NaO9PdRuSr3 (No. 194) was studied in ML-DFT (r2SCAN), where its lowest plasma frequency equals 0.45 eV.
Ba3Zn8Sn (R3m) was studied in ML-DFT (r2SCAN), where its lowest plasma frequency equals 2.95 eV.
CaMn4O8 (No. 166) was studied in ML-DFT (r2SCAN), where its lowest plasma frequency equals 0.45 eV.
Al2Ba12Ca4IrRh3 (No. 8) was studied in ML-DFT (r2SCAN), where its lowest plasma frequency equals 1.14 eV.
La2Y3Au2 (C2/m) was studied in ML-DFT (r2SCAN), where its lowest plasma frequency equals 1.81 eV.
Within ML-DFT (r2SCAN), Fe7Cu13Pd (P2/m) is found to have a lowest plasma frequency of 5.03 eV.
Mo4Ni2Ta2Zr (No. 12) was studied in ML-DFT (r2SCAN), where its lowest plasma frequency equals 3.34 eV.
Ca2MgPt3Zn4 (No. 115) was studied in ML-DFT (r2SCAN), where its lowest plasma frequency equals 3.97 eV.
Within ML-r2SCAN+rVV10, GaLa9Li3Mg3N4 (No. 99) is found to have a lowest plasma frequency of 1.14 eV.
Within ML-DFT (r2SCAN), Al4Ge64Ir2Pd4Pt (No. 162) is found to have a lowest plasma frequency of 1.43 eV.
Within ML-r2SCAN+rVV10, BiNiTe (No. 156) is found to have a lowest plasma frequency of 4.43 eV.
Within ML-DFT (r2SCAN), Dy2GePd (No. 11) is found to have a lowest plasma frequency of 1.17 eV.
LiNiTb4 (No. 6) was studied in ML-DFT (r2SCAN), where its lowest plasma frequency equals 1.36 eV.
CdNd2Si2 (No. 127) was studied in ML-DFT (r2SCAN), where its lowest plasma frequency equals 2.51 eV.
AgCu3Ni2Ti3Zn3 (No. 51) was studied in ML-DFT (r2SCAN), where its lowest plasma frequency equals 2.16 eV.
HfSn (No. 194) was studied in ML-DFT (r2SCAN), where its lowest plasma frequency equals 2.58 eV.
Within ML-DFT (r2SCAN), Ir2SiSnY (No. 107) is found to have a lowest plasma frequency of 3.58 eV.
Sc29Ni4As7P17S7 (P-6m2) was studied in ML-DFT (r2SCAN), where its lowest plasma frequency equals 1.21 eV.
Within ML-DFT (r2SCAN), Mo5Sc4Zr (No. 123) is found to have a lowest plasma frequency of 3.66 eV.
Within ML-r2SCAN+rVV10, BiSe2SnY4 (No. 10) is found to have a lowest plasma frequency of 3.39 eV.
Within ML-DFT (r2SCAN), CLa2Mn2Si2 (No. 12) is found to have a lowest plasma frequency of 1.07 eV.
Cu7RuSi2 (I4/mmm) was studied in ML-DFT (r2SCAN), where its lowest plasma frequency equals 4.67 eV.
BaFeMoP2 (No. 119) was studied in ML-DFT (r2SCAN), where its lowest plasma frequency equals 1.18 eV.
Within ML-DFT (r2SCAN), Ca3Cu8Ru4Zr9 (No. 146) is found to have a lowest plasma frequency of 1.76 eV.